Estimates, from a fitted model

compound | ML-estimated volume per atom [Å³]
Lu0.33Gd0.67CrO4 = 13.6
BaNi4.75Ir0.25 = 15.1
Ga9AlTiCaO18 = 10.5
Fe2Gd4O9 = 13.8
Ga0.8Sb1.2Se0.3 = 28
WO = 11.3
Sr3SbBO3 [P63/mmc] = 21
V2Sc4Te4Se3S16 = 23
Nb2H8Cu5Cl8O5 = 15.2
Ho3Sn3O10F = 12.5
MnAgC3N3O = 17.1
BaH6C6O4 = 10.6
Co2PBrO4 = 14.0
Rb3Nb2Cl9 = 28
Bi2Zn2SrSb4 = 28
TaBaN [P4/nmm] = 22
Cs2TeH6SeO10 [C2/c] = 14.2
FeGe3As3 = 18.7
CuLaO8Zr2 = 12.6
Rh2Sc = 16.0
Hf2SN2 = 14.2
ClDyMnO7 = 12.9
Cd3Se2ICl = 29
ClBr3O4F10 = 15.8